Surrogate-model predictions

monoclinic Pt3Si(10-1)/face-centered cubic Rh(110) interface by ML-r2SCAN+rVV10 → work of separation 4.05 J/m²
hexagonal TaSi2(0001)/rhombohedral Ti5Al2C3(0001) interface by ML-r2SCAN+rVV10 → work of separation 4.77 J/m²
hexagonal MnSb(10-10)/tetragonal V3B2(110) interface by ML-r2SCAN+rVV10 → work of separation 3.27 J/m²
rhombohedral Ba3Nb2O8(0001)/1:2 ordered perovskite Ba3MgNb2O9(0001) interface by ML-r2SCAN+rVV10 → work of separation 1.48 J/m²
rhombohedral Al2O3(01-12)/tetragonal BaTe3(100) interface by ML-r2SCAN+rVV10 → work of separation 0.32 J/m²
face-centered cubic Pb(100)/trigonal CaCd2Sb2(01-11) interface by ML-r2SCAN+rVV10 (remark: this method failed a lab check: work of separation) → work of separation 0.6 J/m²
Cmcm ZrSi(010) on Pm-3m CsAu(100) by ML-r2SCAN+rVV10 (remark: this method failed a lab check: work of separation) → work of separation 1.1 J/m²
cubic InAs(100)/tetragonal ZnGa2Te4(100) interface by ML-r2SCAN+rVV10 → work of separation 0.61 J/m²
trigonal Sc2C(0001)/α-Tl(0001) interface by ML-r2SCAN+rVV10 → work of separation 1.94 J/m²
body-centered cubic Nb(111)/hexagonal Zr3Al3C5(0001) interface by ML-r2SCAN+rVV10 → work of separation 3 J/m²
bct In(001)/trigonal HfS2(0001) interface by ML-r2SCAN+rVV10 (remark: this method failed a lab check: work of separation) → work of separation 0.45 J/m²
TaN(10-10) (P-6m2)/tetragonal BaTe2(101) interface by ML-r2SCAN+rVV10 (remark: this method failed a lab check: work of separation) → work of separation 0.67 J/m²
Fm-3m PtIn2(111) on Fd-3m YPt2(100) by ML-r2SCAN+rVV10 → work of separation 2.45 J/m²
F-43m TmNiSb(110) on P42/mnm MgF2(110) by ML-r2SCAN+rVV10 → work of separation 1.14 J/m²
Pm-3m NbO(100) on P4mm BaTiO3(110) by ML-r2SCAN+rVV10 (remark: this method failed a lab check: work of separation) → work of separation 1.82 J/m²
cubic NbO(110)/zinc-blende BN(110) interface by ML-r2SCAN+rVV10 (remark: this method failed a lab check: work of separation) → work of separation 1.1 J/m²